Approximate values from a learned model for known or invented materials (not calculations):

Compound, Symmetry, Theory, Result
RbNaMoO4, "Cc, monoclinic", ML-r2SCAN meta-GGA, lattice vibrational free energy at 1000 K -314 meV atom⁻¹
SnTeO4, "P2_1/c, monoclinic", ML-r2SCAN meta-GGA, elastic constant C33 236 GPa